Surrogate-model predictions

Q: What does surrogate r2SCAN+rVV10 give for Sc(0001) deposited on Ta-terminated tungsten carbide-type TaN(0001) (remark: this method has passed no lab check, and failed one on pairs that react)?
A: The work of separation is 4.17 J/m².

Task: estimate the surrogate r2SCAN+rVV10 result for Mg(0001) grown on Y3Ge4(001).
Answer: work of separation 1.39 J/m²